Approximate values: calculated results with some random noise added.

The valence offset (film less substrate) that approximate r2SCAN+rVV10 with HSE06 band edges assigns to an indium antimonide (110) (F-43m)/yttrium scandate (001) (Pnma) heterostructure is 2.68 eV.
Checked the approximate r2SCAN+rVV10 with HSE06 band edges valence offset (film less substrate) for a silver aluminum sulfide (101) (I-42d)/boron nitride (0001) (P63/mmc) heterostructure and got 0.34 eV.
In approximate r2SCAN+rVV10 with HSE06 band edges, the valence offset (film less substrate) associated with a germanium dioxide (110) (P42/mnm)/AlInN2(010) (Pmc21) [wurtzite (10-10)] heterostructure is about -3.3 eV.
Approximate r2SCAN+rVV10 with HSE06 band edges valence offset (film less substrate) for a gallium nitride (110) (F-43m)/tetraindium tritelluride (010) (Pnnm) heterostructure: -1.67 eV.
The approximate r2SCAN+rVV10 with HSE06 band edges data give the valence offset (film less substrate) for an iridium triphosphide (100) (Im-3)/silver bromide (100) (Fm-3m) heterostructure as 1.3 eV.
Density functional theory with approximate r2SCAN+rVV10 with HSE06 band edges puts the valence offset (film less substrate) for an yttrium oxyfluoride (0001) (R-3m)/manganese(II) fluoride (100) (P42/mnm) heterostructure at -0.5 eV.
According to approximate r2SCAN+rVV10 with HSE06 band edges, the valence offset (film less substrate) for a lanthanum niobate (110) (C2/c)/silica(01-11) (P3221) heterostructure equals about 1.27 eV.
Our approximate r2SCAN+rVV10 with HSE06 band edges estimate of the valence offset (film less substrate) for an antimony trisulfide (100) (Pnma)/zinc germanium phosphide (110) (I-42d) heterostructure is about -0.65 eV.
Property: valence offset (film less substrate); system: a calcium fluoride (111) (Fm-3m)/boron phosphide (111)B (F-43m) heterostructure; approximate r2SCAN+rVV10 with HSE06 band edges value: about -4.7 eV.
Evaluating the valence offset (film less substrate) for a tin selenide (100) (Pnma)/CaIr2P2(10-10) (P3221) heterostructure with approximate r2SCAN+rVV10 with HSE06 band edges gives -0.71 eV.
In the case of a cadmium selenide (10-10) (P63mc)/AgYTe2(101) (P-421m) heterostructure, the valence offset (film less substrate) from approximate r2SCAN+rVV10 with HSE06 band edges is -0.38 eV.
For a radium fluoride (110) (Fm-3m)/beryllium selenide (110) (F-43m) heterostructure, we find the approximate r2SCAN+rVV10 with HSE06 band edges valence offset (film less substrate) to be -1.4 eV.
For a bismuth silicon oxide (100) (I23)/gallium nitride (100) (F-43m) heterostructure, we find the approximate r2SCAN+rVV10 with HSE06 band edges valence offset (film less substrate) to be -0.16 eV.
For R3c Ag3AsS3(11-20) on R-3m KErS2(0001) (remark: 4f levels left out), the valence offset (film less substrate) at the approximate r2SCAN+rVV10 with HSE06 band edges level of theory is -0.47 eV.
